Properties predicted by machine learning for real and hypothetical materials:

C10H21NO7Zn in P-1, neutral vacant carbon site (VC), carbon-rich environment by ML-r²SCAN => formation energy 0.45 eV
MgLiKSiS4 in Pca2_1 by ML-r2SCAN+rVV10 => formation energy -1.35 eV/atom
amorphous Zr13P21Te41Sb25 by ML-r2SCAN+rVV10 (remark: a learned potential made the glass) => density 5.37 g/cm³
MoV2TiO10 in P2_1 by ML-r²SCAN => electronic permittivity 4.75
4H-SiC(0001) with a Ti3Ir overlayer by ML-r²SCAN => interface energy 0.79 J/m²
(10-10)-oriented AsPO4 surface in P6_3mc by ML-r²SCAN => ionization energy 7.83 eV
Ca3Cu3P4O16 in P2_1/c by ML-r²SCAN => hole mass 10.0 m_e
amorphous Sc0.9Pr0.1O1.29N0.14 on GaN by ML-r2SCAN with hybrid band edges (remark: a learned potential made the glass; this method failed a lab check; 4f levels left out) => electron barrier 1.54 eV
hexagonal WS2(0001)/α-SnWO4(010) by ML-r2SCAN+rVV10 (remark: this method failed a lab check) => work of separation 0.23 J/m²
TaP (tantalum phosphide) in I4_1md, neutral vacant phosphorus site (VP), phosphorus-rich environment by ML-r²SCAN => formation energy 4.62 eV
amorphous Te32Ge28Mg11Se29 by ML-r2SCAN with HSE06's shift (remark: a learned potential made the glass; this method failed a lab check) => estimated Tauc gap 0.95 eV
Ni4ZnO10 in Amm2 by ML-r2SCAN+U (remark: without LO-TO splitting) => highest zone-center phonon frequency 949 cm-1
cubic BP(110)/hexagonal InGaO3(11-20) by ML-r2SCAN+rVV10 (remark: this method failed a lab check) => work of separation 1.85 J/m²
Ga4BeSr2S9 in C222 by ML-r²SCAN => estimated band gap 3.01 eV
Ni2Y5Te in I4/mcm by ML-r²SCAN => bulk modulus 62 GPa
C10H8Cl2CoN2 in I4mm by ML-r2SCAN+rVV10 => mean electron effective mass 12.3 m_e
Pd3Sb in Pm-3n by ML-r²SCAN => estimated band gap 0.00 eV
As2O3 in C2/m, (010) surface, from the bulk band edges by ML-r²SCAN => ionization energy 5.96 eV
F-43m ZrCoBi(110) on Fm-3m HfO2(110), fit 2 by ML-r2SCAN+rVV10 (remark: this method failed a lab check) => work of separation 1.72 J/m²
(010)-oriented LaSn3O surface in Cmcm by ML-LDA => surface energy 0.67 J/m2
amorphous 71.2TiO2-12.6ZnO-11.5HfO2-4.7Al2O3 (mol%) by ML-r²SCAN (remark: a learned potential made the glass) => static dielectric constant 25.2
Sr4Y4Ta2Al3Fe3O24 in P-1 by ML-r²SCAN => hole mass 3.8 m_e
FeSiSbO6 in P-31c by ML-r2SCAN+U => mean electron effective mass 11.7 m_e
amorphous SiO2/HfO2 interface modified by an oxide layer of 75 at.% Ho and 25 at.% In on a cation basis by ML-r²SCAN (remark: a learned potential made the glass; this method failed a lab check; the HfO2 is largely crystalline) => threshold shift -0.281 V